ML-r2SCAN+rVV10 with HSE06 band edges predicts that Fm-3m TaN(100) on Pm-3m K3OI(100) (remark: this method failed a lab check) has a Schottky barrier height for electrons of 0.0 eV.
ML-r2SCAN+rVV10 with HSE06 band edges predicts that TbTe(100) on Mg<sub>2</sub>NF(100) (remark: this method failed a lab check; 4f levels left out) has a Schottky barrier height for electrons of 1.0 eV.
ML-r2SCAN+rVV10 with HSE06 band edges gives Ag(111) on Ba<sub>5</sub>Ta<sub>4</sub>O<sub>15</sub>(0001) (remark: this method failed a lab check) a Schottky barrier height for electrons of 1.1 eV.
ML-r2SCAN+rVV10 with HSE06 band edges gives Pm-3m MgAg(110) on Imma Zn2SnO4(001) [spinel (100)], fit 2 (remark: this method failed a lab check) a Schottky barrier height for electrons of 0.0 eV.
ML-r2SCAN+rVV10 with HSE06 band edges predicts that P63/mmc Ta2AlC(0001) on P4mm PbTiO3(100) (remark: this method failed a lab check) has a Schottky barrier height for electrons of 0.2 eV.
ML-r2SCAN+rVV10 with HSE06 band edges gives MnPt(001) on Bi<sub>2</sub>Te<sub>2</sub>S(0001) (remark: this method failed a lab check) a Schottky barrier height for electrons of -0.8 eV.
ML-r2SCAN+rVV10 with HSE06 band edges gives Nb(100) on KZnF<sub>3</sub>(100) (remark: this method failed a lab check) a Schottky barrier height for electrons of 1.6 eV.
ML-r2SCAN+rVV10 with HSE06 band edges gives CaAg(010) on Ba<sub>3</sub>P<sub>2</sub>O<sub>8</sub>(0001), coincidence cell 2 (remark: this method failed a lab check) a Schottky barrier height for electrons of 1.5 eV.
ML-r2SCAN+rVV10 with HSE06 band edges gives P-6m2 MoP(0001) on F-43m GaSb(100) (remark: this method failed a lab check) a Schottky barrier height for electrons of 0.6 eV.
ML-r2SCAN+rVV10 with HSE06 band edges gives TaN(10-11) [P-62m] on SrO(100) (remark: this method failed a lab check) a Schottky barrier height for electrons of 1.3 eV.
ML-r2SCAN+rVV10 with HSE06 band edges predicts that Sc<sub>3</sub>InN(110) on GaSb(110) (remark: this method failed a lab check) has a Schottky barrier height for electrons of 0.6 eV.
ML-r2SCAN+rVV10 with HSE06 band edges predicts that TaMoN(001) on Bi<sub>12</sub>SiO<sub>20</sub>(100) (remark: this method failed a lab check) has a Schottky barrier height for electrons of 0.3 eV.
ML-r2SCAN+rVV10 with HSE06 band edges gives Cr<sub>3</sub>C<sub>2</sub>(001) on CdCl<sub>2</sub>(0001) (remark: this method failed a lab check) a Schottky barrier height for electrons of 0.4 eV.
ML-r2SCAN+rVV10 with HSE06 band edges gives PdAs<sub>2</sub>(100) on ZnGa<sub>2</sub>O<sub>4</sub>(100) (remark: this method failed a lab check) a Schottky barrier height for electrons of 0.7 eV.
ML-r2SCAN+rVV10 with HSE06 band edges predicts that Co<sub>2</sub>MnSi(110) on Ba<sub>2</sub>ZnO<sub>3</sub>(010) (remark: this method failed a lab check) has a Schottky barrier height for electrons of 3.3 eV.
ML-r2SCAN+rVV10 with HSE06 band edges predicts that TiB(001) on hexagonal CdS(10-10) (remark: this method failed a lab check) has a Schottky barrier height for electrons of 0.1 eV.